| formula | symmetry | case | theory | surface energy γ [J/m^2] |
|---|---|---|---|---|
| strontium cyanamide (SrCN2) | I4/mcm | (001)-oriented surface | ML-r2SCAN | 0.79 |